Estimates, from a fitted model

For each compound: ML-estimated band-gap energy [eV]; ML-estimated formation enthalpy [eV/atom]
Ba3Er2Ta4S0.75Se15.25: 1.0 -1.47
Cu2Sn0.8Si0.2S3: 1.3 -0.45
Rb4Zr3Te15: 0.9 -0.86
CaScCuO3: 3.8 -2.88
Ge(SeS3)2: 2.4 -0.13
Li0.9H0.1TaO3: 4.5 -2.90
Sr0.89Bi0.11Zn0.05Ti0.95O3: 3.2 -3.31
Cu1.94Li0.05Zn1.03Sn0.99Se4: 1.0 -0.50
GeWSe4 (P63/mmc): 1.0 -0.44
Sr4TiIrO8: 0.75 -2.82
Al0.12In0.88As: 0.66 -0.33
Cs2AgBiBr1.42I4.58: 2.0 -1.03
KLaSiSe4 (P21): 2.9 -1.49
K2Zn2.7Cd0.3Se4: 2.8 -1.06
Ti2Rb2P2Te11: 0.67 -0.53
Cr(ClO3)3: 3.0 -0.31